Estimates, from a fitted model

For each compound: ML-estimated C_13 [GPa]; ML-estimated atomic volume Ω [Å³]; ML-estimated formation enthalpy [eV/atom]; ML-estimated modulus of compression [GPa]; ML-estimated melting point [kelvins]
MgGeC2 30.7, 13.7, 0.23, 90, 1300
chromium dinitride (CrN2) 162, 7.9, -0.38, 332, 1900
titanium(IV) nitride (Ti3N4) 147, 9.6, -1.55, 252, 2200
Mo5AlB2 (molybdenum aluminum boride) 174, 12.8, -0.37, 263, 2300
YbB2Os3 160, 13.1, -0.31, 269, 2500
germanium monoxide (GeO) 10.7, 15.0, -1.41, 39.6, 1000
PbSi2 (lead silicide) 44.4, 25, 0.21, 65, 840
CaNi intermetallic 33.8, 22, -0.10, 49.3, 1000
CrN0.99O0.01 123, 8.5, -0.74, 274, 2300
Ga3As4P 35.6, 22, -0.33, 63, 1000
Cs2MgO2 (cesium magnesium oxide) 21.1, 22, -1.96, 37.9, 1100
CrBr4 (chromium bromide) 7.6, 28, -0.86, 13.9, 610
Er5Si3 (erbium silicide) (I4/mcm) 42.3, 23, -0.83, 79, 2100
La7Sb3O10 54, 19.4, -3.12, 85, 1900
Mg0.35Fe0.65CO3 70, 9.7, -1.83, 116, 1200